Values estimated by a neural network (not calculations).

ML-r²SCAN+rVV10 with HSE06 band edges run on CoGa(110) (Pm3̄m)/BaNiO₃(101̄0) (P6₃/mmc) interface (remark: this method failed a lab check) finished: electron barrier = 0.81 eV
ML-r²SCAN+rVV10 with HSE06 band edges run on LaRh(010) (Cmcm)/Si₃N₄(101̄0) (P6₃/m) interface (remark: this method failed a lab check) finished: electron barrier = 3.55 eV